Estimates from a network trained on simulations for possibly hypothetical materials

| formula | functional | remark | result |
|---|---|---|---|
| Ag-Se glass (50 at.% Se, balance Ag) | ML-r²SCAN+rVV10 | a learned potential made the glass | Young's modulus 34.8 GPa |
| Au dissolved in Ni at 550 K | ML-r2SCAN | - | free energy of segregation to grain boundaries -0.61 eV |